Surrogate-model predictions for materials that may not exist (not first-principles results):

cadmium zirconate (CdZrO3) (space group R-3), Nb_Zr defect
functional: ML-DD-RSH-CAM
remark: further charges may be stable
E(+1/0) - E_VBM: 5.09 eV

Ca2GeSe4 (space group Ama2), V_Se defect
functional: ML-HSE06 hybrid DFT
remark: further charges may be stable
E(+1/0) - E_VBM: 0.95 eV

Na2Cd3O4 (space group C2/m), Nb_Na defect
functional: ML-DD-RSH-CAM
remark: further charges may be stable
E(+1/0) - E_VBM: 2.74 eV

SrS (space group Fm-3m), interstitial Cu
functional: ML-r²SCAN+rVV10 with HSE06 band edges
remark: further charges may be stable
E(+1/0) - E_VBM: 3.18 eV

Cs2NaErCl6 (space group Fm-3m), Se_Cl defect
functional: ML-r²SCAN+rVV10 with HSE06 band edges
remark: further charges may be stable; 4f levels left out
E(+1/0) - E_VBM: 2.02 eV

molybdenum sulfoselenide (MoSeS) (space group P-3m1), Re_Mo defect
functional: ML-r²SCAN+rVV10 with HSE06 band edges
remark: further charges may be stable
E(+1/0) - E_VBM: 0.95 eV

Li2Mg2GeO5 (space group Pc), O vacancy
functional: ML-DD-RSH-CAM
remark: further charges may be stable
E(+1/0) - E_VBM: 4.33 eV

Zn2RhO2N (space group Cmc21), Rh_Zn defect
functional: ML-r²SCAN with HSE06 band edges
remark: further charges may be stable
E(+1/0) - E_VBM: 1.02 eV

CaSi4O9 (space group P321), Ca_i defect
functional: ML-r²SCAN with HSE06 band edges
remark: further charges may be stable
E(+1/0) - E_VBM: 6.36 eV

Co3InSnS2 (space group R-3m), Cl on S's site
functional: ML-r²SCAN with HSE06 band edges
remark: further charges may be stable
E(+1/0) - E_VBM: 0.59 eV

Ag2BeSnS4 (space group I-4), P_Sn defect
functional: ML-HSE06 hybrid DFT
remark: further charges may be stable
E(+1/0) - E_VBM: 1.70 eV

silicon(IV) sulfide (SiS2) (space group I-42d), I_S defect
functional: ML-HSE06 hybrid DFT
remark: further charges may be stable
E(+1/0) - E_VBM: 2.78 eV

Bi7Sb3O18 (space group P1), Te_Sb defect
functional: ML-HSE06 hybrid DFT
remark: further charges may be stable
E(+1/0) - E_VBM: 2.54 eV

Ba2Ge (space group Pnma), N_Ge defect
functional: ML-HSE06 hybrid DFT
remark: further charges may be stable
E(+1/0) - E_VBM: 0.27 eV

ZnGeSb2 (space group I-42d), interstitial Sb
functional: ML-HSE06 hybrid DFT
remark: further charges may be stable
E(+1/0) - E_VBM: 0.27 eV

ErSi2AgSe4S2 (space group P1), V_Si defect
functional: ML-r²SCAN+rVV10 with HSE06 band edges
remark: further charges may be stable; 4f levels left out
E(+1/0) - E_VBM: 0.56 eV